These calculated values have been blurred a little, so none is exact

{"compound": "ZrO2", "system": "O-site F with an adjacent O vacancy in the +1 charge state, monoclinic", "method": "approximate HSE06", "kinetic barrier to long-range diffusion (within the (1 0 0) plane) [eV]": 2.69}
{"compound": "Nb", "space_group": "Im-3m", "system": "Ga_Nb–V_Nb complex, bcc", "method": "approximate r2SCAN", "activation energy for migration (in all three dimensions) [eV]": 0.42}
{"compound": "Si2N2O", "space_group": "Cmc21", "system": "Ni migration by the interstitial mechanism, orthorhombic, charge 0", "method": "approximate r2SCAN", "migration energy (along [0 0 1]) [eV]": 0.97}
{"compound": "rutile SnO2", "system": "+3 state of interstitial Ta atoms", "method": "approximate HSE06", "remark": "At the lowest form or the saddle a carrier is only weakly bound, and spreads over much of the supercell", "migration barrier (within the (0 0 1) plane) [eV]": 2.17}
{"compound": "LaAlO3", "space_group": "R-3c", "system": "mobile interstitial Ge, q = 0, rhombohedral", "method": "approximate r2SCAN", "remark": "r2SCAN's barrier changed by -0.39 eV from the smaller supercell to the larger, so it may not be converged in the cell's size", "hopping barrier for long-range diffusion (in all three dimensions) [eV]": 1.6}
{"compound": "HfSiO4", "space_group": "I41/amd", "system": "mobile interstitial Br in the -1 charge state, zircon-type", "method": "approximate r2SCAN", "remark": "In r2SCAN a form with the displaced host atom further from the guest, or the host further rearranged, lies up to 1.1 eV below the lowest compact form", "kinetic barrier to long-range diffusion (along [0 0 1]) [eV]": 0.11}
{"compound": "AlN", "space_group": "P63mc", "system": "Ge_int in the +4 charge state, wurtzite", "method": "approximate r2SCAN", "remark": "In r2SCAN a form with the displaced host atom further from the guest, or the host further rearranged, lies up to 0.5 eV below the lowest compact form", "migration barrier (within the (0 0 1) plane) [eV]": 2.3}
{"compound": "TaC", "space_group": "Fm-3m", "system": "W_Ta bound to a nearest-neighbour Ta vacancy, rock-salt", "method": "approximate r2SCAN", "activation energy for migration (in all three dimensions) [eV]": 4.92}
{"compound": "BAs", "space_group": "F-43m", "system": "H(i) in the -1 charge state, zinc-blende", "method": "approximate r2SCAN", "rate-limiting migration barrier (in all three dimensions) [eV]": 0.77}
{"compound": "Cu", "system": "Ta_Cu bound to a nearest-neighbour Cu vacancy, fcc", "method": "approximate r2SCAN", "migration barrier (in all three dimensions) [eV]": 0.8}
{"compound": "β-Si₃N₄", "system": "interstitial vanadium diffusion, q=+2, unpaired electrons: 3", "method": "approximate DFT-r2SCAN", "migration barrier along [0 0 1] [eV]": 0.71}
{"compound": "4H-SiC", "system": "diffusing Pd interstitials [0]", "method": "approximate HSE06", "migration barrier (within the (0 0 1) plane) [eV]": 1.15}
{"compound": "rutile GeO2", "system": "K in interstitial configuration with charge +1", "method": "approximate r2SCAN", "migration barrier (along [0 0 1]) [eV]": 0.7}
{"compound": "orthorhombic YF3", "system": "interstitial Sb atom in charge state -1", "method": "approximate r2SCAN", "remark": "The r2SCAN search in 64 sites also met a path whose top is at only about 0.5 eV; The lowest form's or the saddle's largest moves, in the smaller cell and then in HSE06, add up to over 0.8 Å, so HSE06's value is less sure", "hopping barrier for long-range diffusion (within the (0 1 0) plane) [eV]": 0.85}
{"compound": "LiTaO3", "system": "Pd on interstitial sites [+2], rhombohedral, unpaired electrons: 2", "method": "approximate r2SCAN", "remark": "If the spin changes on the way, to 0 unpaired electrons, the barrier in r2SCAN could be as low as 1.75 eV; If the spin changes on the way, to 0 unpaired electrons, the barrier in HSE06 could be as low as 1.71 eV", "migration energy (in all three dimensions) [eV]": 2.25}
{"compound": "Sc2O3", "space_group": "Ia-3", "system": "interstitial H diffusion, bixbyite, charge -1", "method": "approximate HSE06", "diffusion barrier (in all three dimensions) [eV]": 2.03}
{"compound": "BeO", "space_group": "P63mc", "system": "Si on interstitial sites, q = 0, wurtzite", "method": "approximate r2SCAN", "remark": "The test that the top is a first-order saddle didn't settle", "migration barrier (within the (0 0 1) plane) [eV]": 0.49}
{"compound": "ZnO", "space_group": "P63mc", "system": "interstitial Sn diffusion, wurtzite, charge +4", "method": "approximate r2SCAN", "remark": "r2SCAN's barrier changed by +0.32 eV from the smaller supercell to the larger, so it may not be converged in the cell's size; In r2SCAN another form that isn't compact lies up to 0.3 eV below the one that the barrier counts from", "migration barrier (within the (0 0 1) plane) [eV]": 1.6}